Estimated by a model fitted to DFT

Formula & Space group & System & Functional & Remark & Result \\
\hline
monoclinic HfO2 & - & extra, interstitial nitrogen atom beside substitutional nitrogen on the oxygen sublattice & ML-predicted HSE06 & shallow levels aren't counted & transition level above valence band (+1/0) 2.42 eV \\
θ-Al2O3 & - & La occupying one Al site and S on the O sublattice on neighbouring sites & surrogate HSE06 & shallow levels aren't counted & transition level above valence band (+2/0) 1.72 eV \\
wurtzite GaN & P63mc & niobium in place of one gallium atom beside a niobium atom occupying a gallium site & ML-predicted HSE06 & shallow levels aren't counted & transition level above valence band (+4/+3) 1.09 eV \\
monoclinic ZrO2 & P21/c & 1NN complex of a single K interstitial with the Co interstitial & ML-estimated HSE06 & shallow levels aren't counted & position of the +1/0 level above the VBM 4.55 eV \\
C & Fd-3m & Sc on C's site next to vanadium (V, which isn't a vacancy) on C's site & ML-predicted HSE06 & shallow levels aren't counted & (1−/0) CTL above the VBM 4.21 eV \\
wurtzite AlN & - & nearest-neighbour configuration of one Sn atom in place of a host Al atom and Si occupying one Al site & ML-predicted HSE06 & shallow levels aren't counted & position of the 0/-2 level above the VBM 5.42 eV \\
diamond cubic Si & Fd-3m & Pt on Si's site next to interstitial N & ML-predicted HSE06 & shallow levels aren't counted & +1/0 level, VBM-referenced 0.34 eV \\
HfZrO4 & Pc & Ta on Zr's site next to Zn on Hf's site, an ordered alloy & ML-predicted HSE06 & shallow levels aren't counted & E(-3/-5) − E_VBM 5.49 eV \\